# Predictions of a model fitted to DFT for possibly hypothetical materials (not simulated directly)

Task: estimate the ML model of the study of adsorption in HSE06+D4 (starting from r2SCAN's structures) result for a (0 0 1) slab of Pt₂La₃Ge₃ (Cmcm).
Answer: adsorption energy of CO by HSE06+D4 -1.62 eV

Q: What does ML-HSE06+SOC give for the CdS₀.₆₈₇₅Te₀.₃₁₂₅/In₀.₇₅Al₀.₂₅As₀.₇₅Sb₀.₂₅ heterojunction (substrate: CdS₀.₁₂₅Se₀.₈₇₅(001)) (remark: this method failed a lab check)?
A: The hole barrier from the first layer into the second is -0.71 eV.

Task: estimate the ML-r2SCAN+rVV10 with HSE06 band edges result for a F dopant on a Se site (FSe) in Cd₂Mg₂S₃Se (C2) (at the chemical potential limit most favorable to the defect) (remark: further charges may be stable).
Answer: formation energy with Fermi level in mid gap 1.05 eV

Q: What does ML-r2SCAN+rVV10 give for cubic C(100)/W(110) [Im3̄m] (remark: this method failed a lab check)?
A: The work of separation is 5.78 J/m².

Q: What does ML-r2SCAN+rVV10 give for C₁₃H₁₁N₃O₃ (Pc)?
A: The mean electron effective mass is 7.3 electron masses.

Q: What does ML-r2SCAN+rVV10 give for K₃Sb₆Te₄AsBr₁₆ (P2₁)?
A: The estimated band gap is 1.43 eV.

Q: What does ML-r2SCAN+rVV10 with HSE06 band edges give for monolayer α-In2Se3 (tetrahedral In down) on Au(100) (remark: this method failed a lab check)?
A: The electron barrier is 0.42 eV.

Q: What does ML-r2SCAN meta-GGA give for the (110) surface of Sr2RhSn8 (P4/mmm)?
A: The surface energy is 0.55 J/m².

Q: What does ML-r2SCAN meta-GGA give for a (0 0 1) slab of Ir₄Ni₈CuGa₄Sr₆ (C2/m)?
A: The work function is 2.43 eV.

Task: estimate the ML-r2SCAN meta-GGA result for Al₄Si₁₅Ge₃Rh₂W₈ (P1̄).
Answer: formation energy -0.27 eV per atom

Q: What does ML-r2SCAN+rVV10 with HSE06 band edges give for the rhombohedral YOF(0001)/rhombohedral Bi₂GeTe₄(0001) heterointerface?
A: The valence offset (film less substrate) is -2.41 eV.

Q: What does ML-r2SCAN meta-GGA give for Bi₃YO₆ (P2₁/m)?
A: The estimated band gap is 2.29 eV.

Q: What does ML-r2SCAN with HSE06 band edges give for a vacancy on the Ga sublattice (VGa) in GaLi₃O₃ (P2₁/c) (remark: further charges may be stable)?
A: The transition level above valence band (0/-1) is 2.14 eV.

Task: estimate the ML-r2SCAN meta-GGA result for AuLa₂Ge₂ (C2/m).
Answer: bulk modulus 74 GPa

Q: What does ML-r2SCAN meta-GGA give for amorphous Fe71B20Co9 (remark: a learned potential made the glass; the modulus is about 15% above a fully relaxed glass's)?
A: The Young's modulus is 177 GPa.

Q: What does ML-r2SCAN with HSE06 band edges give for N on Cu's site in Cu2ZnGeS4 (I-42m) (in the growth that favours it most) (remark: further charges may be stable)?
A: The formation energy with Fermi level in mid gap is 3.38 eV.

Q: What does ML-HSE06+SOC give for the In₀.₉₃₇₅Ga₀.₀₆₂₅Sb/In₀.₇₅Ga₀.₂₅Sb heterojunction (substrate: InSb(001)) (remark: this method failed a lab check)?
A: The hole barrier from the first layer into the second is -0.06 eV.

Q: What does ML-r2SCAN meta-GGA give for Ge₃Co₃Pt₂ (Amm2)?
A: The shear modulus is 64 GPa.

Task: estimate the ML-r2SCAN+rVV10 result for a film of TiAl(101) on TiSi(210) (FeB type) (remark: this method failed a lab check).
Answer: work of separation 3.11 J/m²

Q: What does ML-r2SCAN meta-GGA give for Ca3Sc2Si3O12 (Ia-3d)?
A: The shear modulus is 82 GPa.

Q: What does ML-r2SCAN meta-GGA give for Ag alloyed with F (T = 550 K)?
A: The free energy of segregation to grain boundaries is -0.62 eV.

Q: What does ML-r2SCAN+rVV10 give for HgLi₃Na₉S₁₃ (P6̄m2)?
A: The estimated band gap is 1.19 eV.

Task: estimate the ML-r2SCAN+rVV10 with HSE06 band edges result for the cubic ThO₂(110)/cubic BaSnO₃(100) heterointerface.
Answer: valence offset (film less substrate) -0.04 eV

Task: estimate the ML-r2SCAN+rVV10 result for a (0 0 1) slab of Al₄CoTe₂Se (P2/m).
Answer: work function 4.77 eV

Q: What does ML-r2SCAN meta-GGA give for Hf4WPt3 (P4/mmm)?
A: The formation energy is -0.80 eV per atom.

Q: What does ML-r2SCAN meta-GGA give for a Ni₃Pt gate on a-Al₂O₃ (remark: a learned potential made the glass)?
A: The unrelaxed work of separation is 1.54 J/m².

Task: estimate the ML-RPBE result for a (1 1 0) slab of GeSb₃S₆ (Cmc2₁).
Answer: adsorption energy of O by RPBE 1.06 eV

Q: What does ML-r2SCAN+rVV10 give for ZnKCsI₄ (P2₁/m)?
A: The mean electron effective mass is 0.42 electron masses.

Q: What does an ML model of a learned potential give for amorphous Se57Y29Ti14 oxide?
A: The density is 4.09 g/cm³.

Q: What does ML-r2SCAN+rVV10 give for the (011) surface of Pd4AgAl (Pmn21)?
A: The work function is 4.73 eV.

Task: estimate the ML-r2SCAN meta-GGA result for a Co contact on AlN(0001̄).
Answer: interface energy 3.29 J/m²

Task: estimate the ML model of the study of a defect (r2SCAN+rVV10, against HSE06's band edges) result for P on Te's site in TlHoTe4 (P4/nbm) (remark: further charges may be stable).
Answer: defect's formation energy in mid-gap, under the growth that favours it 0.58 eV